A fitted model's guesses for materials that may not exist.

interface between NbIr3 and AlN(000-1) by ML-r2SCAN -> areal energy density of the interface 2.6 J/m²
monoclinic Ca3ZnIn2O7 (C2) by ML-r2SCAN -> average lattice thermal conductivity κ_L at 300 K without isotope scattering (Boltzmann transport equation, r2SCAN) 4 W m⁻¹ K⁻¹
monoclinic silver gallium sulfide (P2_1), (100) slab, from the bulk band edges by ML-r²SCAN+rVV10 -> ionization potential (IP) 6.1 eV
orthorhombic hafnium disilicide (Cmcm), (111) slab by ML-r2SCAN -> CH3 adsorption energy (r2SCAN) 0.1 eV
monoclinic La5N7 (C2/m), (001) slab by an ML model of the study of adsorption in HSE06+D4 (starting from r²SCAN's structures) -> HSE06-D4 E_ad of H -0.6 eV
non-crystalline (HfO2)0.753(La2O3)0.176(ZrO2)0.071 by ML-r²SCAN+rVV10 (remark: a learned potential made the glass) -> per-atom formation energy -3.8 eV/atom
hexagonal Ti(10-10)/orthorhombic LaLuO3(100) junction by ML-r²SCAN+rVV10 (remark: this method failed a lab check) -> separation work 2.4 J/m²
orthorhombic Ba3Pd2Al9 (Immm), (103) slab by ML-RPBE -> ΔE_CO* (RPBE) -0.8 eV
rhombohedral As(0001) on tetragonal InGaP2(100) [zincblende (110)] by ML-r²SCAN+rVV10 with HSE06 band edges (remark: this method failed a lab check) -> electron barrier height 0.9 eV
Na2LiBe2F7 (P-421m) by ML-r2SCAN -> conduction-band effective mass 0.7 m_0
monoclinic Rb2LaPuTe4 (P2/m), Sr-for-Rb substitution by ML-r²SCAN+rVV10 with HSE06 band edges (remark: further charges may be stable) -> transition level ε(1-/0) measured from the VBM 1.9 eV
triclinic Be2Si9SnO22 (P1) by ML-r2SCAN -> m_h* 11 m_0
monoclinic magnesium metasilicate (C2/c), neutral Mg vacancy, magnesium chemical potential at its upper limit by ML-r2SCAN -> ΔE_f 10.2 eV
rhombohedral La6Zn7 (R-3m) by ML-r2SCAN -> estimated band gap E_g 0.0 eV
monoclinic MgTeO4 (P2/c) by ML-GW (G0W0 from r²SCAN) -> estimated band gap E_g 4.6 eV
trigonal ScIn2F9 (P-3m1), (01-12) slab, from the bulk band edges by ML-r2SCAN -> ionization potential (IP) 11.0 eV
amorphous La41Al33Si26 oxide by an ML model of a learned potential -> mass density (ρ) 4.4 g/cc
trigonal LuCuS2 (P3m1), at a temperature of 300 K by ML-r2SCAN -> κ_lat without phonon-isotope scattering 4 W m⁻¹ K⁻¹
tetragonal SrRu2Al2B (P4/mmm), one aluminum and one boron atom with their lattice sites swapped, charge: 0 by ML-r2SCAN -> defect formation energy E_form of a closely spaced antisite pair 2.6 eV
orthorhombic C4H6LaO5 (Pmn2_1) by ML-r²SCAN+rVV10 -> m_h* 5 m_0
SrMgRu2Ge2 (P4mm), (100) surface by ML-r2SCAN -> γ_surf 1.3 J/m²
trigonal dichromium nitride (P-31m), (2-1-11) slab by ML-r2SCAN -> workfunction 4.4 eV
monoclinic Ag4CdFe2SnO8 (P2/c), neutral O vacancy, oxygen chemical potential at its upper limit by ML-r2SCAN -> ΔE_f 3.0 eV
Nb(110)/MgWO4(−111) (wolframite structure) by ML-r²SCAN+rVV10 (remark: this method failed a lab check) -> ideal work of separation (W_sep) 2.1 J/m²
monoclinic Rh2IrGe4 (C2/m) by ML-r2SCAN -> plasma energy 4.1 eV
tetragonal SrMg3SiN4 (I4_1/a), P-for-Si substitution by ML-HSE06 (remark: further charges may be stable) -> transition level ε(0/1+) measured from the VBM 3.6 eV
interface between PtAl2 and AlGaAs2(001) by ML-r²SCAN with HSE06 band edges (remark: this method failed a lab check) -> electron barrier height 1.0 eV
trigonal Mn2MoF7 (P3) by ML-r2SCAN (remark: without LO-TO splitting) -> highest Γ-point phonon frequency 543 cm-1
non-crystalline (WO3)0.645(Nb2O5)0.219(La2O3)0.071(SiO2)0.065 by ML-r²SCAN with HSE06's shift (remark: a learned potential made the glass; this method failed a lab check) -> estimated E_Tauc 4.2 eV
Zr2Ni on AlGaSb2(001) by ML-r2SCAN -> areal energy density of the interface -0.1 J/m²
monoclinic La2ScAlGa4O12 (C2/c), (110) slab by ML-PBEsol -> ionization potential (IP) 6.2 eV
orthorhombic Na2SiP2 (Ibam), (031) slab, from the bulk band edges by ML-r2SCAN -> ionization potential (IP) 3.6 eV